{"compound": "(102)-oriented AgFe2InTe4 surface", "space_group": "I-42m", "method": "ML-r²SCAN+rVV10", "IP [eV]": 5.03}
{"compound": "CaNa2Se2", "space_group": "P-3m1", "system": "point defect v_Na^{0}, at the Na-rich extreme", "method": "ML-DFT (r2SCAN)", "formation enthalpy [eV]": 2.94}